Estimated by a model fitted to DFT

| Crystal | Theory | Remark | Separation work [J m⁻²] |
|---|---|---|---|
| I4/mcm Mo5Si3(100) on I41md NbAs(001) | ML-r2SCAN+rVV10 | - | 4.85 |
| HfO2(001) [P42/nmc] on top of CaIn2P2(0001) [P63/mmc] | ML-r2SCAN+rVV10 | - | 0.98 |
| Ta5B6(010) [Cmmm] on top of AlB2(10-11) [P6/mmm] | ML-r2SCAN+rVV10 | - | 3.42 |
| Na(100) [Im-3m] on top of LuMg(100) [Pm-3m] | ML-r2SCAN+rVV10 | - | 0.91 |
| PdTe(10-11) [P63/mmc] on top of Ir3Si4(100) [Pnma] | ML-r2SCAN+rVV10 | - | 2.22 |
| Ag2F(01-11) [P-3m1] on top of Ir4Si5(001) [P21/m] | ML-r2SCAN+rVV10 | - | 2.45 |
| AgInSe2(110) [I-42d] on top of BaS(100) [Fm-3m] | ML-r2SCAN+rVV10 | - | 0.56 |
| SrSe(100) [Fm-3m] on top of In4Te3(010) [Pnnm] | ML-r2SCAN+rVV10 | - | 0.28 |
| Ti2AlN(0001) [P63/mmc] on top of NdAlO3(11-20) [R-3c] | ML-r2SCAN+rVV10 | this method failed a lab check: work of separation | 2.56 |
| MgB9N(0001) [R-3m] on top of Tl2O(0001) [R-3m] | ML-r2SCAN+rVV10 | - | 0.48 |
| Pa(110) [I4/mmm] on top of MgB2(10-11) [P6/mmm] | ML-r2SCAN+rVV10 | - | 3.37 |
| IrO2(101) [P42/mnm] on top of Ca4As2O(001) [I4/mmm] | ML-r2SCAN+rVV10 | this method failed a lab check: work of separation | 1.75 |
| I-42d CuBSe2(110) on Fd-3m C(110) | ML-r2SCAN+rVV10 | - | 1.47 |
| Fm-3m Cu(111) on Fm-3m MgO(100) | ML-r2SCAN+rVV10 | this method failed a lab check: work of separation | 0.81 |
| LaCd(100) [Pm-3m] on top of Ba3SnO(111) [Pm-3m] | ML-r2SCAN+rVV10 | - | 1.49 |
| RbLuSe2(10-11) [R-3m] on top of MgSiN2(100) [Pna21] | ML-r2SCAN+rVV10 | - | 0.6 |
| P-4m2 InGaSb2(100) [zincblende (110)] on P-3m1 HfSe2(0001) | ML-r2SCAN+rVV10 | - | 0.24 |
| ZrTe(10-10) [P-6m2] on top of ZnO(11-20) [P63mc] | ML-r2SCAN+rVV10 | this method failed a lab check: work of separation | 0.78 |
| I4/mcm Hf2Ge(101) on P2/c YTaO4(010) | ML-r2SCAN+rVV10 | this method failed a lab check: work of separation | 1.35 |
| FePt(001) [P4/mmm] on top of ZnAl2S4(100) [Fd-3m] | ML-r2SCAN+rVV10 | this method failed a lab check: work of separation | 2.4 |
| R-3 La4Ti3O12(0001) on I-42d AgInTe2(001) | ML-r2SCAN+rVV10 | - | 0.42 |
| Y2C(0001) [R-3m] on top of RbLaO2(0001) [R-3m] | ML-r2SCAN+rVV10 | this method failed a lab check: work of separation | 0.27 |
| Zr5Si3(10-10) [P63/mcm] on top of HfTe3(001) [P21/m] | ML-r2SCAN+rVV10 | - | 1.99 |
| PtGe2(110) [Pnnm] on top of SmRh(110) [Pm-3m] | ML-r2SCAN+rVV10 | - | 2.53 |